Neural-network predictions (not simulated directly):

Task: estimate the ML-r²SCAN result for NdZnAsO (#166) (at T = 300 K).
Answer: phonon thermal conductivity of the isotopically pure crystal 7 W m-1 K-1

Task: estimate the ML-r²SCAN result for CdSiP2 (I-42d).
Answer: r2SCAN-BTE orientationally averaged lattice thermal conductivity at room temperature in the isotopically pure limit 14 W m-1 K-1

Task: estimate the ML-r²SCAN result for LiDySiGe₆O₁₀ (#9).
Answer: r2SCAN-BTE orientationally averaged lattice thermal conductivity at room temperature in the isotopically pure limit 1.7 W m-1 K-1

Q: What does ML-r²SCAN give for BeSiSbP (#25) (temperature: 300)?
A: The r2SCAN-BTE orientationally averaged lattice thermal conductivity at room temperature in the isotopically pure limit is 74 W m-1 K-1.

Task: estimate the ML-r2SCAN+rVV10 result for In₂TeSe₄ (#87).
Answer: r2SCAN-BTE orientationally averaged lattice thermal conductivity at room temperature in the isotopically pure limit 3.2 W m-1 K-1

Q: What does ML-r²SCAN give for KScF4 (I41/a) (at 300 K)?
A: The phonon thermal conductivity of the isotopically pure crystal is 1.9 W m-1 K-1.

Q: What does ML-r2SCAN+rVV10 give for GeSiS₃ (#14) (at T = 300 K)?
A: The phonon thermal conductivity of the isotopically pure crystal is 2.0 W m-1 K-1.

Task: estimate the ML-r²SCAN result for Ga3Al5O12 (R3) (temperature: 300).
Answer: r2SCAN-BTE orientationally averaged lattice thermal conductivity at room temperature in the isotopically pure limit 15 W m-1 K-1

Task: estimate the ML-r²SCAN result for K₃SmSb₂O₆ (#164) (at T = 300 K).
Answer: phonon thermal conductivity of the isotopically pure crystal 2.0 W m-1 K-1

Q: What does ML-r²SCAN give for Zn₂CdSi₃Sb₆ (#1) (temperature: 300)?
A: The r2SCAN-BTE orientationally averaged lattice thermal conductivity at room temperature in the isotopically pure limit is 9 W m-1 K-1.

Q: What does ML-r²SCAN give for Lu₂Mo₄O₁₅ (#14)?
A: The r2SCAN-BTE orientationally averaged lattice thermal conductivity at room temperature in the isotopically pure limit is 1.2 W m-1 K-1.

Task: estimate the ML-r²SCAN result for BaHfOF4 (Pbcm) (at 300 K).
Answer: phonon thermal conductivity of the isotopically pure crystal 1.6 W m-1 K-1

Task: estimate the ML-r²SCAN result for ZnAu2SnN4 (Pc) (temperature: 300).
Answer: r2SCAN-BTE orientationally averaged lattice thermal conductivity at room temperature in the isotopically pure limit 11 W m-1 K-1

Task: estimate the ML-r²SCAN result for FeTaO₄ (#109).
Answer: r2SCAN-BTE orientationally averaged lattice thermal conductivity at room temperature in the isotopically pure limit 8 W m-1 K-1

Task: estimate the ML-r²SCAN result for Sb2O5 (C2/m) (temperature: 300).
Answer: r2SCAN-BTE orientationally averaged lattice thermal conductivity at room temperature in the isotopically pure limit 17 W m-1 K-1

Task: estimate the ML-r²SCAN result for Ga₂IrRuO₆ (#148) (temperature: 300).
Answer: r2SCAN-BTE orientationally averaged lattice thermal conductivity at room temperature in the isotopically pure limit 20 W m-1 K-1

Task: estimate the ML-r²SCAN result for Mg₂OTe (#59).
Answer: r2SCAN-BTE orientationally averaged lattice thermal conductivity at room temperature in the isotopically pure limit 5 W m-1 K-1

Q: What does ML-r²SCAN give for Sr2Ge7O16 (R3)?
A: The r2SCAN-BTE orientationally averaged lattice thermal conductivity at room temperature in the isotopically pure limit is 2.2 W m-1 K-1.

Task: estimate the ML-r²SCAN result for Ca₅HfTiN₆ (#147) (at T = 300 K).
Answer: phonon thermal conductivity of the isotopically pure crystal 4 W m-1 K-1

Task: estimate the ML-r²SCAN result for Zn₂Cd₃Te₃Se₂O₂₀ (#172) (at T = 300 K).
Answer: phonon thermal conductivity of the isotopically pure crystal 1.1 W m-1 K-1

Q: What does ML-r²SCAN give for BaRaInH₇O₇ (#42)?
A: The r2SCAN-BTE orientationally averaged lattice thermal conductivity at room temperature in the isotopically pure limit is 1.3 W m-1 K-1.

Task: estimate the ML-r²SCAN result for Tb3ZnB3Se9S (Fm-3m).
Answer: r2SCAN-BTE orientationally averaged lattice thermal conductivity at room temperature in the isotopically pure limit 0.8 W m-1 K-1

Task: estimate the ML-r²SCAN result for CuHgZnGaTe₄ (#82) (temperature: 300).
Answer: r2SCAN-BTE orientationally averaged lattice thermal conductivity at room temperature in the isotopically pure limit 2.9 W m-1 K-1

Q: What does ML-r²SCAN give for Ca2YNbO6 (Pc) (at 300 K)?
A: The phonon thermal conductivity of the isotopically pure crystal is 1.9 W m-1 K-1.

Q: What does ML-r2SCAN+U give for Cu₂ScCrO₄ (#164) (at T = 300 K)?
A: The phonon thermal conductivity of the isotopically pure crystal is 34 W m-1 K-1.

Task: estimate the ML-r²SCAN result for ScMo2O6N (Pa-3) (at 300 K).
Answer: phonon thermal conductivity of the isotopically pure crystal 1.7 W m-1 K-1

Q: What does ML-r²SCAN give for H₄Sr₃Ge₂N₆ (#12) (at T = 300 K)?
A: The phonon thermal conductivity of the isotopically pure crystal is 2.1 W m-1 K-1.

Q: What does ML-r2SCAN+rVV10 give for AgScSiTe₄ (#82)?
A: The r2SCAN-BTE orientationally averaged lattice thermal conductivity at room temperature in the isotopically pure limit is 1.0 W m-1 K-1.

Q: What does ML-r²SCAN give for Ca₂SnGeP₄ (#82)?
A: The r2SCAN-BTE orientationally averaged lattice thermal conductivity at room temperature in the isotopically pure limit is 1.6 W m-1 K-1.

Task: estimate the ML-r2SCAN+rVV10 result for Rb₃Ge₂Br₇ (#14) (at T = 300 K).
Answer: phonon thermal conductivity of the isotopically pure crystal 0.3 W m-1 K-1

Task: estimate the ML-r2SCAN+rVV10 result for HgGeTe₂S₆ (#5).
Answer: r2SCAN-BTE orientationally averaged lattice thermal conductivity at room temperature in the isotopically pure limit 0.8 W m-1 K-1

Task: estimate the ML-r2SCAN+U result for Ba2CuNbO6 (P21/c) (at 300 K).
Answer: phonon thermal conductivity of the isotopically pure crystal 4 W m-1 K-1